Machine-learning estimates, not calculations

ML-predicted r2SCAN+rVV10 gives W(110) on Li-ended LiAlO2(101) (γ-LiAlO2 structure) (remark: this method failed a lab check: a work of adhesion's change between two substrates) a separation work of 0.92 J/m².
ML-predicted r2SCAN+rVV10 gives Fm-3m CaO(100) on Fm-3m LaN(100) an ideal work of separation (W_sep) of 0.54 J/m².
ML-predicted r2SCAN+rVV10 gives a P6_3/mmc Mg (10-11)/Fm-3m ThN (100) junction an ideal work of separation (W_sep) of 1.25 J/m².
ML-predicted r2SCAN+rVV10 predicts that a P6_3/mmc Hf2S (0001)/R-3m NaYS2 (10-14) junction (remark: this method failed a lab check: work of separation) has an ideal work of separation (W_sep) of 1.28 J/m².
ML-predicted r2SCAN+rVV10 predicts that a Pbcn V2C (010)/P6_222 NbGe2 (0001) junction has an ideal work of separation (W_sep) of 4.23 J/m².
ML-predicted r2SCAN+rVV10 gives La-terminated La2SiO5 (010) covered by Ru (0001) (remark: this method failed a lab check: a work of adhesion's change between two substrates) a separation work of 1.13 J/m².
ML-predicted r2SCAN+rVV10 gives a Pnma YCuS2 (100)/Pnma CuSbS2 (001) junction an ideal work of separation (W_sep) of 0.82 J/m².
ML-predicted r2SCAN+rVV10 predicts that Mo2N (101) covered by Zn (0001) (remark: this method has passed no lab check, and failed one on pairs that react) has a separation work of 2.23 J/m².
ML-predicted r2SCAN+rVV10 gives Pnma CaSnO3(001) on I-42d CuGaS2(101) an ideal work of separation (W_sep) of 1.28 J/m².
ML-predicted r2SCAN+rVV10 gives a P6_3/mmc Zn (0001)/I4/mmm NbGa3 (001) junction an ideal work of separation (W_sep) of 2.19 J/m².
ML-predicted r2SCAN+rVV10 predicts that Pm-3m PaIr3(100) on Cmcm YSi(111) has an ideal work of separation (W_sep) of 4.28 J/m².
ML-predicted r2SCAN+rVV10 gives a Fm-3m HfC (100)/P6_3/mmc Zr2InN (0001) junction an ideal work of separation (W_sep) of 3.31 J/m².
ML-predicted r2SCAN+rVV10 predicts that a Pnma PtGe (011)/Cmcm YSi (010) junction has an ideal work of separation (W_sep) of 2.13 J/m².
ML-predicted r2SCAN+rVV10 predicts that R-3m MoB2(01-12) on Fdd2 Ba3P4(010) (remark: this method failed a lab check: work of separation) has an ideal work of separation (W_sep) of 2.15 J/m².
ML-predicted r2SCAN+rVV10 predicts that a Fm-3m Pd (110)/I-42d CuBS2 (101) junction (remark: this method failed a lab check: work of separation) has an ideal work of separation (W_sep) of 2.44 J/m².
ML-predicted r2SCAN+rVV10 predicts that a Pmmn Cu3Al (021)/P4_2/nmc Nb4O5 (101) junction has an ideal work of separation (W_sep) of 1.91 J/m².
ML-predicted r2SCAN+rVV10 gives a P6_3/mmc TiSe (10-10)/Fm-3m HoTe (100) junction an ideal work of separation (W_sep) of 0.77 J/m².
ML-predicted r2SCAN+rVV10 gives a C2/m Al2O3 (100)/Fm-3m Li2S (110) junction an ideal work of separation (W_sep) of 0.69 J/m².
ML-predicted r2SCAN+rVV10 gives a Pnma Ni2Ge (001)/P6_3/mmc Dy (10-11) junction an ideal work of separation (W_sep) of 3.67 J/m².
ML-predicted r2SCAN+rVV10 predicts that a Pm-3m HfRu (100)/R-3c Ni3C (10-14) junction has an ideal work of separation (W_sep) of 5.3 J/m².
ML-predicted r2SCAN+rVV10 gives a P6_3/mmc AuSn (0001)/P4_2/nmc HgI2 (001) junction (remark: this method failed a lab check: work of separation) an ideal work of separation (W_sep) of 0.61 J/m².
ML-predicted r2SCAN+rVV10 predicts that a P6/mmm LaZn5 (10-10)/P4/mmm MnPd (110) junction has an ideal work of separation (W_sep) of 2.91 J/m².
ML-predicted r2SCAN+rVV10 gives P63/mmc C(0001) on Pm-3m HfIr3(111) an ideal work of separation (W_sep) of 0.73 J/m².
ML-predicted r2SCAN+rVV10 gives a Pm-3m MgPd (110)/Fm-3m Au (100) junction an ideal work of separation (W_sep) of 2.69 J/m².
ML-predicted r2SCAN+rVV10 predicts that Fm-3m LaTe(100) on Fm-3m TiN(100) has an ideal work of separation (W_sep) of 0.97 J/m².
ML-predicted r2SCAN+rVV10 predicts that a Fm-3m PtSn2 (110)/F-43m TbNiSb (110) junction (remark: this method failed a lab check: work of separation) has an ideal work of separation (W_sep) of 1.92 J/m².
ML-predicted r2SCAN+rVV10 predicts that a R-3 CaMgC2O6 (10-11)/P3_121 GeO2 (10-10) junction has an ideal work of separation (W_sep) of 1.52 J/m².
ML-predicted r2SCAN+rVV10 predicts that a Fd-3m ScNi2 (110)/Fm-3m Co2MnSi (110) junction has an ideal work of separation (W_sep) of 4.06 J/m².
ML-predicted r2SCAN+rVV10 gives a P6_3/mmc WB2 (0001)/Fddd Sc2Se3 (001) junction (remark: this method failed a lab check: work of separation) an ideal work of separation (W_sep) of 1.77 J/m².
ML-predicted r2SCAN+rVV10 predicts that an I4/mmm MoSi2 (110)/P4_2/mnm RuO2 (100) junction has an ideal work of separation (W_sep) of 2.88 J/m².
ML-predicted r2SCAN+rVV10 predicts that Fm-3m NaI(110) on F-43m GaN(110) has an ideal work of separation (W_sep) of 0.67 J/m².
ML-predicted r2SCAN+rVV10 gives a F-43m YNiSb (100)/P-4m2 Ga2AsP (001) [zincblende (100)] junction an ideal work of separation (W_sep) of 1.74 J/m².